Approximate values from a learned model for possibly hypothetical materials (not simulated directly):

Crystal; Space group; Functional; Formation energy [eV per atom]
Sr3Ti3Sn2Ge2F30; C2; ML-r²SCAN; -3.36